According to ML-r2SCAN, quasi-harmonic to first order, TbB₃S₆ [Pca2₁, orthorhombic] has a r²SCAN orientation-averaged coefficient of linear thermal expansion at room temperature of 8.5 10⁻⁶/K.
At the ML-r2SCAN+rVV10 level, non-crystalline (SrO)₀.₄₆₁(TiO₂)₀.₄₁₆(Nb₂O₅)₀.₁₂₄ (remark: a learned potential made the glass) shows a gravimetric density of 4.32 g/cm3.
At the ML model of the study of adsorption in HSE06+D4 (starting from r2SCAN's structures) level, the (001) surface of Y3ReC4 [Immm] shows an adsorption energy E_ads of OH calculated using HSE06 with the D4 dispersion correction of -2.02 eV.
At the ML-r2SCAN with HSE06 band edges level, K on Ba's site in Ba3(BO3)As [P63/mmc] (in the growth that favours it most) (remark: further charges may be stable) shows an E_form (EF at midgap) of -0.28 eV.
According to ML-DFT-r2SCAN, Ba₈Ca₃CdBi₄O₂₄ [Cm, monoclinic] has a ΔHf of -2.14 eV atom⁻¹.
According to ML-r2SCAN+rVV10, CuMgF4 [P21/c] (at 300 K) has a κ_lat without phonon-isotope scattering of 7.6 W/m-K.
According to ML-RPBE, the (101) surface of RhCuZn6 [Pmm2] has an Ead of H using RPBE of -0.12 eV.
At the ML-RPBE level, the (100) BaSr₆Ir surface [C2/c, monoclinic] shows an Ead of N using RPBE of -0.78 eV.
At the ML-r2SCAN with HSE06 band edges level, the YPt₃/diamond (110) metal-semiconductor junction (remark: this method failed a lab check) shows a barrier height ΦBn of 4.14 eV.
According to ML-r2SCAN+rVV10, CsRb₃V₂Se₆ [Cm, monoclinic] has a predicted VBM–CBM gap of 0.63 eV.
At the ML-DFT-HSE06 level, the (100) surface of Pb2FeSbS5 [Pnma] (from the bulk band edges) shows a valence band maximum below the vacuum level of 5.84 eV.
At the ML-DFT-HSE06 level, KLi2(OH)3 [Pna21] shows a ΔHf of -1.51 eV atom⁻¹.